Values estimated by a neural network for real and hypothetical materials (not simulated directly)

When Y in Cu at 500 K is calculated with ML-r2SCAN meta-GGA, the free energy change per solute atom on segregation from the bulk to grain boundaries is -1.46 eV.
When Zr3Ru on amorphous SiO2 is calculated with ML-r2SCAN meta-GGA (remark: a learned potential made the glass), the unrelaxed W_sep is 2.78 J m-2.
When K3Y(BO3)2 (P21/c, monoclinic) is calculated with an ML model of an optimally tuned hybrid with spin-orbit coupling, the estimated E_g is 7.09 eV.
We ran ML-r²SCAN+rVV10 on glassy (B0.63Al0.37)2O3 (remark: a learned potential made the glass) and found that its energy of formation ΔE_f is -2.75 eV atom⁻¹.
We ran ML-r2SCAN meta-GGA on PdHf8Sb4Te8 (R-3m, rhombohedral) and found that its plasma energy is 2.53 eV.
We ran ML-r²SCAN+rVV10 with HSE06 band edges on Ca3SiO(001)/rhombohedral InSe(0001) and found that its valence band offset of Ca3SiO with respect to InSe is 1.31 eV.
We ran ML-r²SCAN with HSE06 band edges on V_Ti in TiP3N6 (Pnnm, orthorhombic) (at the defect's most favorable μ limit) (remark: further charges may be stable) and found that its defect formation enthalpy with the Fermi energy at midgap is 4.05 eV.
We ran ML-r²SCAN+rVV10 with HSE06 band edges on BaMg2P2(0001)/LaOF(101) and found that its valence band offset of BaMg2P2 with respect to LaOF is 2.95 eV.